crystal	theory	remark	result
Li solute in Pt at 550 K	ML-r2SCAN	-	GB segregation free energy 0.0 eV
amorphous Al37Sb33Sc30 oxide	ML-r2SCAN	a learned potential made the glass	estimated bandgap energy with band tails included 3.4 eV